About these data: all values are estimated by a machine-learned model of the named method and are neither calculated nor measured. Some random noise has been added.

Entry for a single Fe interstitial held at the Mg2V cluster in diamond-cubic Ge (Fd-3m): ML-predicted HSE trapping energy (energy released when the neutral cluster binds one more neutral interstitial) = 1.73 eV.
Our ML-predicted HSE estimate of the binding energy (positive if they attract) (between neutral defects) for Hf on Ge's site next to Nb on Si's site in zinc-blende SiGe (F-43m, an ordered alloy) is about 2.5 eV.
For reference, the ML-predicted r²SCAN best-site segregation energy (interface minus semiconductor interior) for the MoNi4/Si(111) interface with the vanadium interstitial (remark: an idealized interface) is -2.2 eV.
The value we adopt for the ML-predicted r²SCAN segregation energy (negative when the best interface site is more stable than a site inside the semiconductor) of the ZrSi/Si(110) heterointerface hosting substitutional Al (remark: an idealized interface) is about -1.2 eV.
At the ML-predicted r²SCAN level, the bulk-to-interface transfer energy (dopant energy at the best interface site minus that in the semiconductor) for the Mo interstitial at the WGe2 (MoSi2 type)/Si(110) interface (remark: an idealized interface) is about -1.7 eV.
Result for the V_{O}-P_{O} associate in tetragonal ZrSiO₄ (I4₁/amd), ML-predicted HSE level, binding energy (neutral defects, energy cost of separating the pair): about 3.1 eV.
Note on Pd on Si's site next to Zn on Si's site in zinc-blende SiGe (F-43m, an ordered alloy): association energy (positive means attraction) for neutral defects with ML-predicted HSE is 0.3 eV.
If you need the binding energy (neutral pair from neutral constituents, positive if bound) for the (S$_{\mathrm{i}}$–Hf$_{\mathrm{i}}$) defect complex in CuAu-I ordered InGaAs$_2$ (P$\bar{4}$m2, ordered alloy), ML-predicted HSE gives 0.9 eV.
For Te at a site normally held by Si at the interface of Si(100) with an overlayer of IrO2 (rutile type) (remark: an idealized interface), ML-predicted r²SCAN gives the bulk-to-interface transfer energy (dopant energy at the best interface site minus that in the semiconductor) as about -2.2 eV.
The ML-predicted r²SCAN data give the interfacial work of separation (both surfaces relaxed, impurity retained by the one that binds it more strongly) for the TiN(001)/Ta2C(01-11) junction incorporating 4.8 atoms of P per square nanometre (remark: not checked against measurements) as 0.5 J/m^2.
For an overlayer of Ag(111) on rutile-structured TiO2(110) with 7.0e14 S atoms per square centimetre at the buried interface (remark: not checked against measurements), we find the ML-predicted r²SCAN work of separation (relaxed separated slabs minus the joined interface, per unit area, with the impurity on its preferred side) to be 0.01 J/m^2.
Within ML-predicted r²SCAN, the energy of segregation (dopant at the optimal interface site minus dopant in the semiconductor) for an interstitial Na atom at the interface of YRh2 on Si(100) (remark: an idealized interface) comes to -1.2 eV.
